A fitted model's guesses for known or invented materials (not calculations).

According to ML-r2SCAN, N2TaY (R-3m, #166) has an energy of formation of -1.5 eV/atom.
According to ML-r2SCAN, the (101) In4Pt surface (I4/mmm, #139) has a surface energy of 0.6 J/m2.
At the ML-r2SCAN level, the (102) LaLuPt surface (P4/nmm, #129) shows a work function of 3.0 eV.
At the ML-r2SCAN+rVV10 level, rhombohedral Ca2AsI(10-14) deposited on tetragonal zinc gallium telluride (100) (remark: this method failed a lab check) shows a work of separation of 0.3 J/m².
According to ML-DD-RSH-CAM, a C substitutional on P in AsP3Sn2Zn2 (C2, #5) (remark: further charges may be stable) has a transition level above valence band (0/-1) of 0.0 eV.
According to ML-r2SCAN with HSE06 band edges, an Al substitutional on La in Ruddlesden–Popper BaIn2La2O7 (under the most favorable growth conditions for the defect) (remark: further charges may be stable) has a formation energy with Fermi level in mid gap of 2.1 eV.
At the ML-r2SCAN level, the (100) La2O5Ra2 surface (C2/c, #15) shows an ionization energy of 3.3 eV.
At the ML-r2SCAN+rVV10 with HSE06 band edges level, Sb(0001) on HfSiO4(100) (zircon structure) shows an electron barrier of 2.7 eV.
According to ML-r2SCAN+rVV10, niobium(110)/lithium oxide (111) (remark: this method failed a lab check) has a work of separation of 0.7 J/m².
At the ML-r2SCAN+D3 level, amorphous Ga15Sb14S19Se52 (remark: a learned potential made the glass) shows a formation energy of -0.3 eV/atom.
At the ML-r2SCAN+U and HSE06 level, Ca2MoNiO6 (Cmc2_1, #36) shows an electronic permittivity of 4.2.
According to ML-r2SCAN, the (100) CaF6Sn surface (Fm-3m, #225) has an ionization energy of 9.9 eV.